Output of a DFT surrogate for materials that may not exist (not first-principles results):

With ML-DFT (r2SCAN), we obtain for HfCo₅Ir₄ in P4/mmm, #123 a rms Fermi velocity of 3.48 ×10⁵ m/s.

With ML-DFT (r2SCAN), we obtain for ScZn₄GaAg₃Au₃ in Pmmm, #47 a rms Fermi velocity of 8.2 ×10⁵ m/s.

With ML-DFT (r2SCAN), we obtain for Zr₂Nb₂Al₃ in P6/mmm, #191 a rms Fermi velocity of 4.01 ×10⁵ m/s.

With ML-DFT (r2SCAN), we obtain for ordered BaGe₀.₅Si₀.₅ in P2₁/m, #11 a rms Fermi velocity of 3.69 ×10⁵ m/s.

Calculations on Sr₂Pd₄CuAs₃ in P4̄m2, #115 with ML-DFT (r2SCAN) yield a rms Fermi velocity of 5.12 ×10⁵ m/s.

With ML-DFT (r2SCAN), we obtain for BaSr₂Y in I4/mmm, #139 a rms Fermi velocity of 2.27 ×10⁵ m/s.

With ML-DFT (r2SCAN), we obtain for MgZr₅Al₃ in P6₃/mcm, #193 a rms Fermi velocity of 3.15 ×10⁵ m/s.

With ML-r2SCAN+rVV10, we obtain for RhPdTe₄ in P2/m, #10 a rms Fermi velocity of 7.35 ×10⁵ m/s.